Estimates, from a fitted model

# ML-estimated fundamental band gap [electron-volts]; ML-estimated static dielectric constant; ML-estimated volume per atom [Å³ per atom]; ML-estimated hardness [gigapascals]
Ba3Ce1.9Ge1.1Se8: 1.92, 13.8, 30, 2.60
YOSbS2: 1.32, 49.9, 21, 2.46
ordered Zn0.5Hg0.5O: 2.40, 9.3, 13.7, 3.50
Cu2AgSbSe4: 0.45, 14.5, 24, 1.58
I1.99Br0.01O5: 3.23, 13.3, 15.6, 2.42
As1.92P0.08O3: 3.97, 8.6, 15.8, 1.63
Ba3Ta0.96Nb0.04As3O: 1.10, 15.4, 30, 3.43
RbBZn2Cl1.92O3F0.08: 6.31, 4.75, 21, 2.81
Ag3SbTe3: 1.04, 29.9, 28, 1.07
Cs4SrGe3Se9: 2.20, 8.8, 34, 1.42
Eu3TaAgSb3S12: 1.17, 29.4, 23, 1.93
hafnium zirconium selenide (Hf0.3Zr0.7Se5): 0.77, 16.9, 26, 1.51
Ba12Zr2AgIO19: 3.10, 22.5, 18.6, 5.0
MgS0.9In0.1O4: 7.20, 6.5, 11.5, 4.66
CI3: 2.44, 5.4, 36, 0.86
zinc cadmium selenide (Zn0.19Cd0.81Se): 1.81, 9.5, 27, 1.03
LiMo2AuSe4S2: 1.10, 12.7, 21, 2.01
Hg(ScTe2)2: 0.45, 19.7, 30, 1.62
Tl4Zn3Ag6Sn4S16: 1.92, 14.2, 24, 1.73
Mg0.71Ge0.29Te: 1.48, 32.9, 27, 1.77
V0.15Ti0.85O2: 2.19, 65, 10.6, 8.5
KBiSSe: 1.12, 39.8, 29, 0.93
Sr2As2S5: 2.25, 12.3, 25, 1.27
Cs2Na0.98Li0.02InCl6: 4.88, 7.3, 29, 1.04